- amorphous SiO$_{2}$/HfO$_{2}$ interface modified by an oxide layer of 75 at.% Gd and 25 at.% Nb on a cation basis: ML-r²SCAN (remark: a learned potential made the glass; this method failed a lab check; the HfO2 is largely crystalline) threshold voltage shift -0.30 V
- β-Al$_{0.75}$In$_{0.25}$GaO$_{3}$/β-Al$_{1.5}$Ga$_{0.5}$O$_{3}$ heterojunction, (001) orientation, at the in-plane lattice constant of β-Al$_{0.75}$In$_{0.25}$GaO$_{3}$: an ML model of a dielectric-dependent hybrid + spin-orbit coupling (remark: this method failed a lab check) conduction band offset E$_{c}$(β-Al$_{1.5}$Ga$_{0.5}$O$_{3}$) − E$_{c}$(β-Al$_{0.75}$In$_{0.25}$GaO$_{3}$) 0.8 eV